Surrogate-model predictions

[estimated r²SCAN+rVV10] bcc Li (110)/cubic DyH₂ (110) stack: interfacial work of separation = 1.1 J/m2
[estimated r²SCAN+rVV10] cubic LaMg (100)/tetragonal Mn₃Ga (001) stack: interfacial work of separation = 2.4 J/m2
[estimated r²SCAN+rVV10] tetragonal BAsO₄ (100)/rock-salt NiO (100) stack: interfacial work of separation = 0.8 J/m2
[estimated r²SCAN+rVV10] tetragonal Ni₂B (101)/cubic LaCd (100) stack: interfacial work of separation = 3.7 J/m2
[estimated r²SCAN+rVV10] orthorhombic CaH₂ (011)/zinc-blende BeTe (110) stack: interfacial work of separation = 1 J/m2
[estimated r²SCAN+rVV10] hexagonal La (0001)/WC-type MoP (101̄1) stack: interfacial work of separation = 3.1 J/m2
[estimated r²SCAN+rVV10] orthorhombic SiSe₂ (100)/orthorhombic BeSiN₂ (100) stack: interfacial work of separation = 0.4 J/m2
[estimated r²SCAN+rVV10] rhombohedral Ba₃Nb₂O₈ (0001)/rhombohedral Al₄C₃ (0001) stack: interfacial work of separation = 0.4 J/m2